Estimated by a model fitted to DFT

When a complex of lithium on the tungsten site and a cobalt atom at an interstitial site in bulk 2H-WS2 is calculated with ML-estimated HSE06, the charge-neutral pair binding energy is 2.33 eV. We ran surrogate HSE06 on O on Sb's site next to interstitial F in zinc-blende GaSb and found that its charge-conserving binding energy for O_Sb(+1) + F_i(-1) → O_Sb–F_i(0) is 1.07 eV. We ran ML-estimated r2SCAN on N_i, q = -1 in zinc-blende GaP and found that its migration barrier is 1.45 eV. We ran surrogate HSE06 on Cu on B's site next to P on B's site in BN (space group F-43m) (remark: shallow levels aren't counted) and found that its ε(0/-2) − E_V is 5.45 eV. We ran ML-HSE06 on one As atom in an interstitial position and the Na_i defect side by side in zinc-blende GaAs and found that its pair binding energy (As_i(0) + Na_i(+1) → As_i–Na_i(+1)) is 0.29 eV. We ran ML-HSE06 on Al on Mg's site next to Ba on Mg's site in MgO (space group Fm-3m) (remark: shallow levels aren't counted) and found that its position of the +2/+1 level above the VBM is 0.29 eV. We ran ML-hybrid DFT (HSE06) on vanadium at an interstitial site complexed with a substitutional Ag impurity at the Ga site in GaN (gallium mononitride) (remark: shallow levels aren't counted) and found that its transition level above valence band (+1/0) is 2.06 eV. When a nearest-neighbor pair of P replacing an In atom and Nb in place of one In atom in zinc-blende InP is calculated with ML-predicted HSE06, the energy released by the reaction Nb_In(+2) + P_In(+2) → Nb_In–P_In(+4) is -1.05 eV.